Estimated by a model fitted to DFT

Calculations on the N_O-Te_O pair in rutile SnO2 with ML-HSE06 yield a binding energy (positive if they attract) (N_O(0) + Te_O(+2) → N_O–Te_O(+2)) of 1.2 eV.

With surrogate HSE06, we obtain for La on Si's site next to Te on O's site in zircon, ZrSiO4 a binding energy of the +1 complex of 2.48 eV.